TiNbO4 (#8) by ML-r²SCAN+U, with HSE06's ε∞ → low-frequency dielectric constant 29.6